Machine-learning estimates, not calculations

YF3 in Pnma, palladium migration by the interstitial mechanism, orthorhombic, charge +1 by ML-estimated r2SCAN → migration barrier 1.27 eV
α-quartz SiO2, nearest-neighbour configuration of the K interstitial and an extra F atom between lattice sites by ML-HSE06 → binding energy (positive if they attract) (F_i(-1) + K_i(-1) → F_i–K_i(-2)) -0.13 eV
rutile SnO2, Li replacing a Sn atom paired with a K_i interstitial by surrogate HSE06 → binding energy (positive if they attract) (between neutral defects) 3.34 eV
ZnO in P63mc, Te migration by the interstitial mechanism, wurtzite, charge 0 by estimated r2SCAN → migration barrier 0.76 eV
B1 MgO, Ca at a Mg site paired with an extra, interstitial H atom by ML-predicted HSE06 → fixed-charge binding energy for Ca_Mg(0) + H_i(-1) → Ca_Mg–H_i(-1) 0.29 eV
bulk 2H-WS2, substitutional Mo on the W site directly beside Ca at a site normally held by W by estimated HSE06 → fixed-charge binding energy (q = 0) 0.07 eV
HfZrO4 in Pc, one Fe atom in place of a host Hf atom directly beside a single Al atom replacing Zr, an ordered alloy by surrogate HSE06 (remark: shallow levels aren't counted) → -4/-5 level below the conduction band minimum 0.1 eV
α-Al2O3, O monovacancy next to a single Li atom replacing Al by surrogate HSE06 (remark: shallow levels aren't counted) → E(0/-1) − E_VBM 4.63 eV
diamond cubic Si, one Ag atom in place of a host Si atom adjacent to an extra Cl atom between lattice sites by estimated HSE06 → energy released by the reaction Ag_Si(-1) + Cl_i(+1) → Ag_Si–Cl_i(0) 1.28 eV
wurtzite GaN, Al_Ga-Te_N complex by ML-predicted HSE06 (remark: shallow levels aren't counted) → +2/+1 level relative to the VBM 0.18 eV
HfO2 in Pca21, N migration by the interstitial mechanism, polar orthorhombic, charge -3 by ML-predicted HSE06 → migration energy 1.33 eV
zinc-blende ZnTe, +2 state of the Fe interstitial by ML-HSE06 → activation energy for migration 0.62 eV